Estimates, from a fitted model

# ML-estimated total thermal conductivity [W/(m K)]; ML-estimated coefficient of linear thermal expansion [10⁻⁶/K]
Yb2Zn2Ge3O11: 4.21 6.3
Cs3LuI6: 0.468 35.6
Ag3SiP7: 1.60 9.7
Ca4GaRh3O10 (space group Cm): 2.68 10.6
MgIAs: 1.79 20.3
Zr0.92Y0.2H0.98Sb0.9: 11.2 11.8
Ho3SbO7: 1.70 8.8
Ag2CsF3: 0.471 27.5
Zr0.336Yb0.784Ir0.98Sb0.9: 4.56 10.1
MgNi10P3: 10.7 13.0
BiCd3Li9Te9: 0.77 21.3
Cu3NbS2.99Se1.01: 2.98 11.4
CdZrS3: 1.72 9.8
Ru0.9Ti0.1S2: 10.1 8.1
Cs2CoP5: 2.14 20.7
NbTm3O7: 1.04 9.3